Estimates for ideal, clean interfaces

## GaN (11$\bar{2}$0) [P6$_{3}$mc] grown on MgNb$_{2}$O$_{6}$ (100) [Pbcn]
ML-estimated r²SCAN+rVV10 results
work of separation W$_{sep}$: 1.5 J/m²

## Pm-3m TiIr3(100) on Pm-3n V3Sb(100)
ML-estimated r²SCAN+rVV10 results
work of separation W$_{sep}$: 5.13 J/m²

## HfMo$_{2}$ (100) [Fd$\bar{3}$m] grown on BaMoO$_{4}$ (112) [I4$_{1}$/a]
ML-estimated r²SCAN+rVV10 results
remark: this method failed a lab check: work of separation
work of separation W$_{sep}$: 1.9 J/m²

## Fd-3m LaRh2(110) on Ibam Ti6Ge5(010)
ML-estimated r²SCAN+rVV10 results
work of separation W$_{sep}$: 3.75 J/m²

## NbGa$_{3}$ (001) [I4/mmm] grown on ZnGa$_{2}$Se$_{4}$ (100) [I$\bar{4}$]
ML-estimated r²SCAN+rVV10 results
remark: this method failed a lab check: work of separation
work of separation W$_{sep}$: 1.15 J/m²

## PdCu$_{3}$ (110) [Pm$\bar{3}$m] grown on BaWO$_{4}$ (101) [I4$_{1}$/a]
ML-estimated r²SCAN+rVV10 results
remark: this method failed a lab check: work of separation
work of separation W$_{sep}$: 0.79 J/m²

## NiAl (110) [Pm$\bar{3}$m] grown on Co$_{2}$MnSi (111) [Fm$\bar{3}$m]
ML-estimated r²SCAN+rVV10 results
work of separation W$_{sep}$: 3.47 J/m²

## P63/m Nb3S4(11-20) on P63/mmc Ru(10-10)
ML-estimated r²SCAN+rVV10 results
work of separation W$_{sep}$: 2.51 J/m²

## Fm-3m Pd(110) on I4/m Hf5Te4(110)
ML-estimated r²SCAN+rVV10 results
work of separation W$_{sep}$: 3.02 J/m²

## Pm-3m MgPd(110) on I41/a HfGeO4(112)
ML-estimated r²SCAN+rVV10 results
remark: this method failed a lab check: work of separation
work of separation W$_{sep}$: 1.97 J/m²

## TiTe$_{2}$ (0001) [P$\bar{3}$m1] grown on RuP$_{2}$ (010) [Pnnm]
ML-estimated r²SCAN+rVV10 results
remark: this method failed a lab check: work of separation
work of separation W$_{sep}$: 0.52 J/m²

## Cu$_{3}$Sn (021) [Pmmn] grown on PtSi (101) [Pnma]
ML-estimated r²SCAN+rVV10 results
work of separation W$_{sep}$: 2.46 J/m²

## film of Co (0001) on V-terminated V$_{3}$Si (001) (A15 type)
ML-estimated r²SCAN+rVV10 results
remark: this method has passed no lab check, and failed one on pairs that react
work of separation W$_{sep}$: 4.14 J/m²

## C2/m Ni3Sn4(20-1) on P63/mmc MnTe(0001)
ML-estimated r²SCAN+rVV10 results
remark: this method failed a lab check: work of separation
work of separation W$_{sep}$: 1.26 J/m²

## P6/mmm YB2(10-11) on Fddd TiSi2(010)
ML-estimated r²SCAN+rVV10 results
work of separation W$_{sep}$: 2.55 J/m²

## Zr (10$\bar{1}$1) [P6$_{3}$/mmc] grown on Os (0001) [P6$_{3}$/mmc]
ML-estimated r²SCAN+rVV10 results
work of separation W$_{sep}$: 5.15 J/m²